Approximate values from a learned model for possibly hypothetical materials

Within ML-r²SCAN, monoclinic Ce4SiSb [#15] is found to have a spin polarisation P(E_F) of 37 %.